1. trigonal Nd<sub>2</sub>O<sub>2</sub>Se (0001)/orthorhombic BaZnOS (110) interface: ML-r²SCAN+rVV10 with HSE06 band edges (remark: 4f levels left out) conduction band step from BaZnOS to Nd<sub>2</sub>O<sub>2</sub>Se -0.21 eV
2. YCrPt<sub>2</sub>Pb<sub>2</sub> [No. 139]: ML-DFT (r2SCAN) Drude plasma energy (maximum over directions) 3.95 eV
3. Au3In on InAs(001): ML-r²SCAN with HSE06 band edges (remark: this method failed a lab check) hole injection barrier 0.54 eV
4. Mg<sub>4</sub>Fe<sub>2</sub>SiAl [No. 187]: ML-DFT (r2SCAN) interband part of Im ε(ω) at a photon energy of 0.5 eV 33.7